Machine-learning estimates, not calculations

formula & case & functional & remark & result \\
\hline
4H-SiC & nearest-neighbor pair of titanium in place of one silicon atom and an O_Si substitution & surrogate HSE06 & shallow levels aren't counted & thermodynamic -1/-2 level above the valence band 2.86 eV \\
polar orthorhombic HfO2 & Ca_Hf-Re_Hf complex & ML-predicted HSE06 & shallow levels aren't counted & ε(-3/-4) − E_V 5.29 eV \\